Approximate values from a learned model for real and hypothetical materials (not simulated directly)

compound & symmetry & theory & maximum plasma frequency [eV] \\
\hline
Mg17CuIr11 & Cm & ML-r2SCAN meta-GGA & 3.15 \\
Fe12Te14Pd15Pt13 & P4/mmm & ML-r2SCAN meta-GGA & 3.22 \\
YZr$_5$Ti$_4$ & P4/mmm & ML-r2SCAN meta-GGA & 3.19 \\
Cu4Ge3Sn & P21/m & ML-r2SCAN meta-GGA & 7.10 \\
SmNiN & Pmm2 & ML-r2SCAN meta-GGA & 2.67 \\
Pd$_2$Cu$_3$Ge & P6/mmm & ML-r2SCAN meta-GGA & 6.38 \\
Sc$_3$Rh$_3$Ga$_8$ & Immm & ML-r2SCAN meta-GGA & 3.56 \\
Mg$_{19}$Si$_{12}$Ni$_{19}$Se$_{12}$ & C2 & ML-r2SCAN meta-GGA & 2.93 \\
InGa6Sn2 & C2/m & ML-r2SCAN meta-GGA & 6.64 \\
Ba$_6$CuSb$_2$ & R32 & ML-r2SCAN+rVV10 & 1.17 \\
Mn3Ir2AuAl3 & P-62m & ML-r2SCAN meta-GGA & 4.41 \\
Y6ZnS5 & C2/m & ML-r2SCAN meta-GGA & 3.52 \\